| Compound | Space group | Method | Estimated E_gap [eV] |
|---|---|---|---|
| monoclinic ZnB₂Se₂S₂ | Pc | ML-r2SCAN+rVV10 | 2.61 |
| tetragonal Au₆AgPd | P4/mmm | ML-r2SCAN meta-GGA | 0.00 |